Rough figures, taken from calculations and perturbed at random

[approximate HSE06] 4H-SiC, Mg-on-Si substitution and substitutional Be on the Si site side by side (remark: Be_Si–Mg_Si(-4) may not be converged): binding energy (positive if they attract) (Be_Si(-2) + Mg_Si(-2) → Be_Si–Mg_Si(-4)) = -1.54 eV
[approximate HSE06] baddeleyite-type HfO2, one Ca atom in place of a host Hf atom next to a single Nb atom replacing Hf: binding energy (positive if they attract) (Ca_Hf(-2) + Nb_Hf(-1) → Ca_Hf–Nb_Hf(-3)) = -0.63 eV
[approximate HSE06] silicon, Ge on Si's site next to Se on Si's site: complex binding energy with E_F at mid-gap = 0.03 eV
[approximate HSE06] theta-Al2O3, Mg_Al substitutional defect in the first coordination shell of Ga on the Al sublattice: complex binding energy, Ga_Al(0) + Mg_Al(0) → Ga_Al–Mg_Al(0) = 0.07 eV
[approximate HSE06] α-quartz SiO2, Zr on Si's site next to a vacancy of Si (remark: Zr_Si–v_Si(-4) can rearrange into a lower defect; Zr_Si–v_Si(-4) has rearranged away from the named sites; Zr_Si–v_Si(-4) may not be converged; Zr_Si–v_Si can rearrange into a lower defect; v_Si(-4) may not be converged): binding energy (positive if they attract) (Zr_Si(0) + v_Si(-4) → Zr_Si–v_Si(-4)) = 1.49 eV